Machine-learning estimates, not calculations

Q: What does surrogate HSE06 give for substitutional copper on the hafnium sublattice paired with scandium in place of one hafnium atom in monoclinic HfO2?
A: The complex binding energy for total charge -3 is -0.18 eV.